Crystal & Space group & Method & K$_{0}$ [GPa] \\
\hline
zirconium vanadate & P2$_{1}$/c & ML-r²SCAN+U & 28.7 \\